FeZrF7 (space group Fddd) / ML-r2SCAN+U and HSE06 / second-order elastic constant C13 71 GPa
Co4Ta6B3C3N2 (space group R3m, #160) / ML-r²SCAN / second-order elastic constant C13 176 GPa
Ag2Pd5Mn (space group I4/mmm, #139) / ML-r²SCAN / second-order elastic constant C13 136 GPa
Rh4Pt24Ti3Mg (space group P1, #1) / ML-r²SCAN / second-order elastic constant C13 196 GPa
Sm5Bi4 (space group I4/m) / ML-r2SCAN+rVV10 / second-order elastic constant C13 30 GPa
Zn2Mn4SbSi (space group P4/mmm, #123) / ML-r²SCAN / second-order elastic constant C13 62 GPa
GaPt6Sc (space group P4/mmm, #123) / ML-r²SCAN / second-order elastic constant C13 189 GPa
Zr2O2AlGa (space group I-42d, #122) / ML-r²SCAN / second-order elastic constant C13 100 GPa
NdSbSe2 (space group P4/mmm) / ML-r2SCAN+U / second-order elastic constant C13 28 GPa
Sn2Se3 (space group C2/m, #12) / ML-r2SCAN+rVV10 / second-order elastic constant C13 17 GPa
AuY2Te (space group Cmcm, #63) / ML-r2SCAN+rVV10 / second-order elastic constant C13 64 GPa
Zr8Cu6Ni3Sn2 (space group Pmmn) / ML-r²SCAN / second-order elastic constant C13 101 GPa
SnRhTi2 (space group P4/mmm, #123) / ML-r²SCAN / second-order elastic constant C13 114 GPa
Pt2Ti3B4 (space group P-3m1, #164) / ML-r²SCAN / second-order elastic constant C13 125 GPa
GaInSr2S5 (space group Ima2, #46) / ML-r²SCAN / second-order elastic constant C13 34 GPa
Sc8Mg7Y16B8N (space group P2/m, #10) / ML-r²SCAN / second-order elastic constant C13 31 GPa
Fe2CoNi3Ir6W (space group I4/m) / ML-r²SCAN / second-order elastic constant C13 216 GPa
Cr2Be4Mn4Tb3Si2 (space group P-4m2, #115) / ML-r²SCAN / second-order elastic constant C13 51 GPa
MgNb3Ge3Mo3Au9 (space group P4/mmm, #123) / ML-r²SCAN / second-order elastic constant C13 134 GPa
Rh3ScV2 (space group P4/mmm, #123) / ML-r²SCAN / second-order elastic constant C13 150 GPa
NiHo2B4O10 (space group P21/c, #14) / ML-r²SCAN / second-order elastic constant C13 123 GPa
Ba2CaSn2O7 (space group I4/mmm) / ML-r²SCAN / second-order elastic constant C13 77 GPa
Pd3Te (space group Cmcm, #63) / ML-r²SCAN / second-order elastic constant C13 107 GPa
Sn6NiGd2 (space group I4mm, #107) / ML-r²SCAN / second-order elastic constant C13 46 GPa